Predictions of a model fitted to DFT (not calculations):

[ML-HSE06 + spin-orbit coupling] GaP0.9375Sb0.0625/AlP0.9375Sb0.0625 heterojunction, coherently strained to (110)-oriented GaAs (remark: this method failed a lab check): valence band offset E_v(first layer) − E_v(second layer) = 0.48 eV
[ML-HSE06 + spin-orbit coupling] In0.5Ga0.5As0.5625P0.4375/AlAs heterojunction, coherently strained to (110)-oriented In0.625Ga0.375As0.4375P0.5625 (remark: this method failed a lab check): valence band offset E_v(first layer) − E_v(second layer) = 0.30 eV
[ML-HSE06 + spin-orbit coupling] In0.0625Ga0.9375N/In0.3125Al0.4375Ga0.25N heterojunction, coherently strained to (0001)-oriented In0.125Ga0.875N (remark: this method failed a lab check): valence band offset E_v(first layer) − E_v(second layer) = 0.01 eV
[ML-HSE06 + spin-orbit coupling] GaAs0.5625P0.4375/In0.75Al0.25As0.5625P0.4375 on InP(001) (remark: this method failed a lab check): valence band offset E_v(first layer) − E_v(second layer) = 0.37 eV
[ML-HSE06 + spin-orbit coupling] GaAs0.25P0.75/InP on InP(110) (remark: this method failed a lab check): valence band offset E_v(first layer) − E_v(second layer) = 0.41 eV
[ML-HSE06 + spin-orbit coupling] In0.125Ga0.875Sb/In0.1875Al0.8125As0.3125Sb0.6875 heterojunction, coherently strained to (001)-oriented GaSb (remark: this method failed a lab check): valence band offset E_v(first layer) − E_v(second layer) = 0.54 eV
[ML-HSE06 + spin-orbit coupling] AlAs/In0.125Al0.875As on InP(110) (remark: this method failed a lab check): valence band offset E_v(first layer) − E_v(second layer) = -0.05 eV
[ML-HSE06 + spin-orbit coupling] In0.3125Al0.6875As0.75Sb0.25/AlAs0.875Sb0.125 heterojunction, coherently strained to (001)-oriented In0.375Ga0.625As (remark: this method failed a lab check): valence band offset E_v(first layer) − E_v(second layer) = 0.35 eV
[ML-HSE06 + spin-orbit coupling] In0.1875Al0.8125P0.5Sb0.5/In0.1875Al0.0625Ga0.75As0.5P0.5 heterojunction, coherently strained to (001)-oriented GaAs0.375P0.625 (remark: this method failed a lab check): valence band offset E_v(first layer) − E_v(second layer) = 0.49 eV
[ML-HSE06 + spin-orbit coupling] Zn0.125Cd0.1875Mg0.6875Se/AlAs0.3125P0.1875Sb0.5 heterojunction, coherently strained to (001)-oriented InP (remark: this method failed a lab check): valence band offset E_v(first layer) − E_v(second layer) = -1.59 eV
[ML-HSE06 + spin-orbit coupling] In0.5625Ga0.4375As/MgS0.4375Se0.5625 on InP(001) (remark: this method failed a lab check): valence band offset E_v(first layer) − E_v(second layer) = 1.95 eV
[ML-HSE06 + spin-orbit coupling] In0.125Al0.125Ga0.75As0.125P0.875/Zn0.3125Cd0.25Mg0.4375S heterojunction, coherently strained to (001)-oriented GaAs (remark: this method failed a lab check): valence band offset E_v(first layer) − E_v(second layer) = 1.54 eV
[ML-HSE06 + spin-orbit coupling] Al0.4375Ga0.5625Sb/In0.0625Al0.9375As0.0625Sb0.9375 heterojunction, coherently strained to (110)-oriented GaSb (remark: this method failed a lab check): valence band offset E_v(first layer) − E_v(second layer) = 0.23 eV
[ML-HSE06 + spin-orbit coupling] Al0.5625Ga0.4375As0.5P0.5/In0.5Al0.5As heterojunction, coherently strained to (001)-oriented InP (remark: this method failed a lab check): valence band offset E_v(first layer) − E_v(second layer) = 0.04 eV
[ML-HSE06 + spin-orbit coupling] AlAs0.5P0.5/AlAs0.0625P0.9375 heterojunction, coherently strained to (001)-oriented InP (remark: this method failed a lab check): valence band offset E_v(first layer) − E_v(second layer) = 0.11 eV
[ML-HSE06 + spin-orbit coupling] Al0.5625Ga0.4375N/In0.1875Al0.8125N heterojunction, coherently strained to (10−10)-oriented ZnO (remark: this method failed a lab check): valence band offset E_v(first layer) − E_v(second layer) = 0.01 eV
[ML-HSE06 + spin-orbit coupling] In0.125Ga0.875As/In0.8125Al0.1875As0.3125P0.6875 heterojunction, coherently strained to (001)-oriented GaAs (remark: this method failed a lab check): valence band offset E_v(first layer) − E_v(second layer) = 0.28 eV
[ML-HSE06 + spin-orbit coupling] InAs/In0.0625Al0.1875Ga0.75As0.375P0.0625Sb0.5625 heterojunction, coherently strained to (001)-oriented GaAs0.8125Sb0.1875 (remark: this method failed a lab check): valence band offset E_v(first layer) − E_v(second layer) = -0.27 eV
[ML-HSE06 + spin-orbit coupling] In0.375Al0.625Sb/In0.5625Ga0.4375As0.625P0.375 heterojunction, coherently strained to (001)-oriented InAs (remark: this method failed a lab check): valence band offset E_v(first layer) − E_v(second layer) = 0.42 eV
[ML-HSE06 + spin-orbit coupling] AlAs/Hg0.25Zn0.4375Cd0.3125S heterojunction, coherently strained to (110)-oriented ZnSe (remark: this method failed a lab check): valence band offset E_v(first layer) − E_v(second layer) = 0.84 eV
[ML-HSE06 + spin-orbit coupling] AlAs/InP0.8125Sb0.1875 heterojunction, coherently strained to (001)-oriented ZnSe (remark: this method failed a lab check): valence band offset E_v(first layer) − E_v(second layer) = -0.82 eV
[ML-HSE06 + spin-orbit coupling] Mg0.125Cd0.25Zn0.625O/Mg0.375Zn0.625O heterojunction, coherently strained to (0001)-oriented GaN (remark: this method failed a lab check): valence band offset E_v(first layer) − E_v(second layer) = 0.30 eV
[ML-HSE06 + spin-orbit coupling] CdTe/In0.3125Ga0.6875P heterojunction, coherently strained to (001)-oriented GaAs (remark: this method failed a lab check): valence band offset E_v(first layer) − E_v(second layer) = 0.90 eV
[ML-HSE06 + spin-orbit coupling] Hg0.375Zn0.625S0.625Se0.375/In0.875Ga0.125P heterojunction, coherently strained to (001)-oriented GaAs (remark: this method failed a lab check): valence band offset E_v(first layer) − E_v(second layer) = -0.45 eV